Crystal, Symmetry, System, Functional, Remark, Result
tetragonal HgAl2O4, "I-4, no. 82", "(100) surface, from the bulk band edges", ML-r2SCAN, -, ionization energy 7.95 eV
amorphous Si64B36 oxynitride with 43% N, -, -, ML-r2SCAN, a learned potential made the glass, static dielectric constant 5.04
film of DyH2(111) [Fm-3m] on LiZnN(110) [F-43m], -, -, ML-r²SCAN+rVV10 with HSE06 band edges, this method failed a lab check; 4f levels left out, electron barrier 0.19 eV
rhombohedral Ca11Si18Mo2, "R-3m, no. 166", -, ML-r2SCAN, -, formation energy -0.45 eV/atom
"largely disordered Lu3W/a-HfO2 interface, with 2 O/nm² at the interface", -, -, ML-r2SCAN, a learned potential made the glass, unrelaxed work of separation 4.50 J/m²
AlC3BH8Cl2, P-1, -, ML-r²SCAN+rVV10, -, mean electron effective mass 0.96 m_e
monoclinic CuV4Se8, "C2/m, no. 12", -, ML-HSE06, -, estimated band gap 0.00 eV
rhombohedral Li4RaAs2, "R-3m, no. 166", O(As) center, ML-r²SCAN with HSE06 band edges, further charges may be stable, transition level above valence band (+1/0) 1.24 eV
In in Cu at 500 K, -, -, ML-r2SCAN, -, free energy of segregation to grain boundaries -0.56 eV
rhombohedral Ba4Ni2Sn8Pt3Rh11, "R3m, no. 160", -, ML-r2SCAN, -, plasma frequency 2.38 eV
trigonal Y3Bi3Te2Pt, "P-3m1, no. 164", -, ML-r2SCAN, -, bulk modulus 51.2 GPa
Ca(111) coating on Ta-terminated TaN(0001) (tungsten carbide type), -, -, ML-r²SCAN+rVV10, this method failed a lab check, work of separation 2.49 J/m²
Gd8InRu8Au3, P4/mbm, -, ML-r2SCAN, -, shear modulus 40.1 GPa
Ca3NiCu8, R-3m, (0001) surface, ML-r2SCAN, -, work function 2.72 eV
film of SmRh(111) [Pm-3m] on BaCu4S3(010) [Cmcm], -, -, ML-r²SCAN+rVV10 with HSE06 band edges, this method failed a lab check; 4f levels left out, electron barrier -0.08 eV
a-(Ga2O3)0.84(Ta2O5)0.16, -, -, ML-r2SCAN, a learned potential made the glass, formation energy -2.40 eV/atom